Q: What does ML-r2SCAN give for ordered TaHf₀.₂Ti₀.₈ [P4/mmm, No. 123]?
A: The colour CIELAB (L*) is 74.7.

Task: estimate the ML-r2SCAN result for Sr₂BIIn₄ [Amm2, No. 38].
Answer: colour CIELAB (L*) 76.7

Task: estimate the ML-r2SCAN result for ZnInAl₂ [P6₃/mmc, No. 194].
Answer: colour CIELAB (L*) 96.2

Q: What does ML-r2SCAN give for Pd2Si [P4/nmm]?
A: The colour CIELAB (L*) is 78.8.

Task: estimate the ML-r2SCAN result for Ca5Sm2Rh [P21/m].
Answer: colour CIELAB (L*) 80.4

Q: What does ML-r2SCAN give for LaSmSnPd₂ [P1, No. 1]?
A: The colour CIELAB (L*) is 75.2.

Q: What does ML-r2SCAN give for AgSb₄Sn₈ [I4/mmm, No. 139]?
A: The colour CIELAB (L*) is 90.9.

Task: estimate the ML-r2SCAN result for La₂AgSi₃In₄ [R3m, No. 160].
Answer: colour CIELAB (L*) 80.4

Q: What does ML-r2SCAN give for ErSrSi [Pnma, No. 62]?
A: The colour CIELAB (L*) is 72.3.

Q: What does ML-r2SCAN give for Rh₅InTi₄ [P4/mmm, No. 123]?
A: The colour CIELAB (L*) is 73.6.

Q: What does ML-r2SCAN give for Y₃B₇RuPt₃ [P4̄, No. 81]?
A: The colour CIELAB (L*) is 74.6.

Q: What does ML-r2SCAN give for IrGeAs [Pmn2₁, No. 31]?
A: The colour CIELAB (L*) is 71.5.

Task: estimate the ML-r2SCAN result for LiZn₁₈Cu₃Si₆NO₃ [P1, No. 1].
Answer: colour CIELAB (L*) 75.6

Q: What does ML-r2SCAN+rVV10 give for AlCu₁₅Si₂Te₆ [I4/mmm, No. 139]?
A: The colour CIELAB (L*) is 76.6.

Q: What does ML-r2SCAN give for Sb₃WIr₄ [Pmmm, No. 47]?
A: The colour CIELAB (L*) is 79.4.

Task: estimate the ML-r2SCAN result for Ca3MgAl4Ga19Ir3 [P4/mmm].
Answer: colour CIELAB (L*) 83.5

Q: What does ML-r2SCAN give for Be2Fe4Ni3Pt3 [Pm-3m]?
A: The colour CIELAB (L*) is 82.9.

Task: estimate the ML-r2SCAN+rVV10 result for Sc₃N₂ [P3̄m1, No. 164].
Answer: colour CIELAB (L*) 65.7

Task: estimate the ML-r2SCAN result for MgAl₂Ni₃Pt₃ [P1̄, No. 2].
Answer: colour CIELAB (L*) 80.7

Task: estimate the ML-r2SCAN result for BaMgGaSiAg2Ir2 [R-3m].
Answer: colour CIELAB (L*) 77.4

Task: estimate the ML-r2SCAN result for SrMg2Al7Pt9 [P321].
Answer: colour CIELAB (L*) 80.3

Q: What does ML-r2SCAN give for Sr₃CuRh₂ [Cmmm, No. 65]?
A: The colour CIELAB (L*) is 77.4.

Q: What does ML-r2SCAN give for BaRhSiAs [P3̄1m, No. 162]?
A: The colour CIELAB (L*) is 70.5.

Q: What does ML-r2SCAN give for Rh₂ZnSb [I4/mmm, No. 139]?
A: The colour CIELAB (L*) is 74.7.

Task: estimate the ML-r2SCAN result for Y₂PtTi [P2₁/m, No. 11].
Answer: colour CIELAB (L*) 77.7

Q: What does ML-r2SCAN give for SrMg₂Sn₂ [I4/mmm, No. 139]?
A: The colour CIELAB (L*) is 77.9.

Task: estimate the ML-r2SCAN result for Ca₅C₃ [P4/mmm, No. 123].
Answer: colour CIELAB (L*) 69.7

Q: What does ML-r2SCAN give for GaPdNi₆ [P4/mmm, No. 123]?
A: The colour CIELAB (L*) is 84.9.

Task: estimate the ML-r2SCAN result for SrAgGa₂Mn [Imm2, No. 44].
Answer: colour CIELAB (L*) 79.1

Task: estimate the ML-r2SCAN result for Y₁₂Sc₉Zn₁₇Ag₄ [Pmmm, No. 47].
Answer: colour CIELAB (L*) 77.4

Q: What does ML-r2SCAN give for LaAl₃In₆Co₄Pt [P4, No. 75]?
A: The colour CIELAB (L*) is 76.3.

Q: What does ML-r2SCAN give for NaTi₂Nb₃Al₂Ge₃ [Pmmn, No. 59]?
A: The colour CIELAB (L*) is 75.0.